Rough figures, taken from calculations and perturbed at random

monoclinic ZrO2, interstitial oxygen beside hafnium substituting for zirconium by approximate HSE06 => binding energy for Hf_Zr(0) + O_i(+2) → Hf_Zr–O_i(+2) -0.02 eV
wurtzite AlN, nearest-neighbor pair of magnesium on the aluminum site and a gallium atom occupying an aluminum site by approximate HSE06 => E_B (neutral) 0.02 eV
alpha-quartz SiO2 (P3221), S_O substitutional defect with As at a site normally held by Si as its nearest neighbour by approximate HSE06 => energy lowering upon pairing, As_Si(-1) + S_O(0) → As_Si–S_O(-1) 0.77 eV
corundum (Al2O3), C on O's site next to Hf on Al's site by approximate HSE06 => 0/-1 thermodynamic level (from VBM) 4.24 eV
wurtzite GaN (P63mc), complex of Ge in place of one Ga atom and Si replacing a Ga atom by approximate HSE06 => binding energy (positive if they attract) (Ge_Ga(+1) + Si_Ga(+1) → Ge_Ga–Si_Ga(+2)) -0.6 eV